Surrogate-model predictions for possibly hypothetical materials

With ML-DFT (r2SCAN), we obtain for C17H20O2 (P-1) a bandgap (r2SCAN, SOC not included) of 3.35 eV.
Calculations on SrAu3Mg2 (Cmcm, #63) with ML-DFT (r2SCAN) yield a reflectivity for light of wavelength 650 nm of 70.1 %.